CaPb (ML-estimated Debye temperature: 150 kelvin)

In3AgRh (ML-estimated Debye temperature: 270 kelvin)

Zn6Cr6C (ML-estimated Debye temperature: 350 kelvin)

Ag3P0.06As0.94S3 (ML-estimated Debye temperature: 120 kelvin)

Pnma KOsO3 (ML-estimated Debye temperature: 580 kelvin)

LaSn2Rh2 (ML-estimated Debye temperature: 290 kelvin)

Ti2P4Pb3O16 (ML-estimated Debye temperature: 340 kelvin)

Sr2CuSe0.12W0.88O6 (ML-estimated Debye temperature: 380 kelvin)